Surrogate-model predictions

When ScSi(111) [Cmcm] on Ni3P(110) [I-4] is calculated with ML-r²SCAN+rVV10, the work of separation is 2.7 J/m².
We ran ML-r²SCAN+rVV10 on the interface between AgMg(110) and trigonal boria-structured B2O3(01−11) (remark: this method failed a lab check: a work of adhesion's change between two substrates) and found that its work of separation is 0.5 J/m².
We ran ML-r²SCAN+rVV10 on LaCuOSe(102) [P4/nmm] on LiC(101) [Immm] and found that its work of separation is 0.9 J/m².
We ran ML-r²SCAN+rVV10 on I4/mmm SrGa4(112) on P4/mmm TiAl(110) and found that its work of separation is 2.2 J/m².
When Cmcm ZrSi2(021) on I4mm Pb2ZrTiO6(100) [perovskite (110)] is calculated with ML-r²SCAN+rVV10 (remark: this method failed a lab check: work of separation), the work of separation is 1.7 J/m².
We ran ML-r²SCAN+rVV10 on RuB2(110) [Pmmn] on ThNi2(10-10) [P6/mmm] and found that its work of separation is 4.5 J/m².
We ran ML-r²SCAN+rVV10 on TaS2(0001) [P63/mmc] on La4Ti3O12(0001) [R-3] (remark: this method failed a lab check: work of separation) and found that its work of separation is 0.6 J/m².
We ran ML-r²SCAN+rVV10 on Pm-3m LaPb3(110) on Pnma LaLuO3(100) (remark: this method failed a lab check: work of separation) and found that its work of separation is 1.1 J/m².